amorphous Fe48Si33Ca19 oxide was studied in ML-r2SCAN+rVV10 (remark: a learned potential made the glass), where its modulus of elasticity equals 75 GPa. monoclinic BaBiO$_{3}$(111) contacted by hexagonal Ti(0001) was studied in ML-r2SCAN+rVV10 with HSE06 band edges (remark: this method failed a lab check), where its n-type Schottky barrier height equals -0.44 eV.